Learned estimates of DFT results for real and hypothetical materials:

ML-DFT (r2SCAN) run on MgAl3GeN5 [P21] finished: electron effective mass = 0.31 m_e
ML-DFT (r2SCAN) run on Ta₃Fe₄AlSb₂ [No. 44] finished: hole mass = 1.77 m_e
ML-r2SCAN+rVV10 with HSE06 band edges run on palladium(111) in contact with lithium tantalate (11−20) finished: electron barrier = 1.97 eV
ML-DFT-PBEsol run on Gd₅Tm₄Ti₆Si₁₀ [No. 139] finished: resistivity at 300 K = 119 μΩ cm
ML-DFT (r2SCAN) run on Ca₂PtGe [No. 11] finished: formation energy = -0.87 eV/atom
ML-hybrid DFT (HSE06) run on SnSe₂ [No. 164], (10-10) facet, from the bulk band edges finished: ionization potential = 6.54 eV
ML-r2SCAN with hybrid band edges run on a-Si₀.₇Mg₀.₃O₁.₇/indium arsenide (remark: a learned potential made the glass; this method failed a lab check) finished: electron barrier = 4.60 eV
ML-DFT (r2SCAN) run on amorphous SiO₂/HfO₂ interface modified by a layer of neodymium oxide (remark: a learned potential made the glass; this method failed a lab check; the HfO2 is largely crystalline) finished: threshold shift = -0.574 V
ML-r2SCAN with hybrid band edges run on amorphous Sc0.8Ti0.2O1.6 on monolayer MoSe2 (remark: a learned potential made the glass; this method failed a lab check) finished: electron barrier = 1.79 eV
ML-r2SCAN+rVV10 run on RbTlZrSe3 [P21/m] finished: electron effective mass = 0.99 m_e
ML-r2SCAN+rVV10 run on Zr2Al14Cd7SnSe33 [Cm] finished: estimated band gap = 0.91 eV
ML-r2SCAN with HSE06 band edges run on CuZr₂N₃ [No. 13], nitrogen antisite on the zirconium site (remark: further charges may be stable) finished: transition level above valence band (+1/0) = 0.52 eV
ML-DFT (r2SCAN) run on SrGa₂SiO₆ [No. 14] finished: formation energy = -2.64 eV/atom
ML-DFT (r2SCAN) run on Al₂S₃ [No. 167], aluminum-site chromium (remark: further charges may be stable) finished: transition level above valence band (0/-1) = 2.57 eV
ML-r2SCAN+rVV10 run on amorphous Mo₆Pb₅C₈₉ (mass density 3.162 g cm⁻³) (remark: a learned potential made the glass) finished: Young's modulus = 580 GPa
ML-DFT (r2SCAN) run on CaZnY [C2/m] finished: estimated band gap = 0.00 eV